Properties predicted by machine learning (not first-principles results).

1. CaBi2O(BO3)2 (Pnma, no. 62): ML-r2SCAN+SOC SOC-corrected r2SCAN band gap 3.1 eV
2. Hg0.5Cd0.5S/InP, pseudomorphic on InP(001): ML-HSE06+SOC estimated band gap Eg of Hg0.5Cd0.5S 1.1 eV